Surrogate-model predictions

formula & method & remark & separation work [J/m^2] \\
\hline
ScGe(001) (Cmcm)/GaF3(01-12) (R-3c) & ML-predicted r²SCAN+rVV10 & this method failed a lab check: work of separation & 1.55 \\
Fm-3m NaBr(100) on F-43m CdSe(110) & ML-predicted r²SCAN+rVV10 & - & 0.33 \\